Estimates for ideal, clean interfaces

With surrogate r2SCAN+rVV10, we obtain for P42/mnm CoGa3(001) on P21/c NdSe2(100) (remark: this method failed a lab check: work of separation) an interfacial work of separation of 1.31 J m-2.

Calculations on trigonal Se(10-10) covered by trigonal CaZn2As2(10-11) with surrogate r2SCAN+rVV10 yield an interfacial work of separation of 0.48 J m-2.

Calculations on tetragonal Ta3B2(110) covered by face-centered cubic Au(110) with surrogate r2SCAN+rVV10 yield an interfacial work of separation of 3.9 J m-2.

With surrogate r2SCAN+rVV10, we obtain for cubic CaO(100) covered by orthorhombic Na2S5(011) an interfacial work of separation of 0.29 J m-2.

With surrogate r2SCAN+rVV10, we obtain for Fm-3m CaSe(100) on Fm-3m LiCl(100) an interfacial work of separation of 0.28 J m-2.

Calculations on trigonal CaCd2As2(0001) covered by α-CaF2(111) with surrogate r2SCAN+rVV10 yield an interfacial work of separation of 0.33 J m-2.

With surrogate r2SCAN+rVV10, we obtain for monoclinic ZrO2(111) covered by tetragonal TiAl(110) (remark: this method failed a lab check: work of separation) an interfacial work of separation of 1.64 J m-2.

With surrogate r2SCAN+rVV10, we obtain for SiO2(101) [I-42d] covered by trigonal Ti3O(0001) (remark: this method failed a lab check: work of separation) an interfacial work of separation of 3.75 J m-2.

With surrogate r2SCAN+rVV10, we obtain for hcp Er(0001) covered by orthorhombic YGe(010) an interfacial work of separation of 2.48 J m-2.

Calculations on tetragonal CuAlS2(110) covered by body-centered cubic Mo(110) with surrogate r2SCAN+rVV10 (remark: this method failed a lab check: work of separation) yield an interfacial work of separation of 2.19 J m-2.

Calculations on hexagonal Mg(10-10) covered by TiSi2(010) [Cmcm] with surrogate r2SCAN+rVV10 yield an interfacial work of separation of 1.9 J m-2.

With surrogate r2SCAN+rVV10, we obtain for hexagonal HfB2(10-11) covered by hexagonal TiB2(0001) an interfacial work of separation of 4.69 J m-2.

With surrogate r2SCAN+rVV10, we obtain for body-centered cubic W(110) covered by cubic HoTe(100) an interfacial work of separation of 2.23 J m-2.

With surrogate r2SCAN+rVV10, we obtain for orthorhombic Ge2ON2(010) covered by hexagonal GaN(10-10) an interfacial work of separation of 3.42 J m-2.

Calculations on tetragonal PbTiO3(100) covered by cubic LaH2(111) with surrogate r2SCAN+rVV10 (remark: this method failed a lab check: work of separation) yield an interfacial work of separation of 1.61 J m-2.

With surrogate r2SCAN+rVV10, we obtain for R-3c Al2O3(01-12) on Pnma Sr2Si(100) an interfacial work of separation of 1.03 J m-2.

Calculations on P4mm BaTiO3(100) on R-3m Ca2PI(10-14) with surrogate r2SCAN+rVV10 yield an interfacial work of separation of 1.03 J m-2.

With surrogate r2SCAN+rVV10, we obtain for tetragonal InGaSb2(100) [zincblende (110)] covered by tetragonal NbTe4(100) (remark: this method failed a lab check: work of separation) an interfacial work of separation of 0.44 J m-2.

Calculations on TaN(10-10) [P-62m] covered by B2 HoHg(110) with surrogate r2SCAN+rVV10 yield an interfacial work of separation of 3.64 J m-2.

Calculations on Pb(111) on a zircon-type YVO4(110) substrate with surrogate r2SCAN+rVV10 (remark: this method failed a lab check: a work of adhesion's change between two substrates) yield an interfacial work of separation of 0.45 J m-2.

Calculations on C2/m Nb2Se(001) on Pm-3n W(100) with surrogate r2SCAN+rVV10 yield an interfacial work of separation of 2.8 J m-2.

Calculations on rhombohedral InF3(01-12) covered by cuprite Cu2O(111) with surrogate r2SCAN+rVV10 yield an interfacial work of separation of 1.14 J m-2.

With surrogate r2SCAN+rVV10, we obtain for trigonal Co2AlSi2(0001) covered by hexagonal La(0001) an interfacial work of separation of 3.62 J m-2.

With surrogate r2SCAN+rVV10, we obtain for tetragonal ZnF2(110) covered by tetragonal CuAu(101) (remark: this method failed a lab check: work of separation) an interfacial work of separation of 0.63 J m-2.